Crystal	Space group	Method	Sunlight absorbed by an opaque piece [%]
Ti₅Re₄Zn	P4/mmm	ML-r2SCAN	41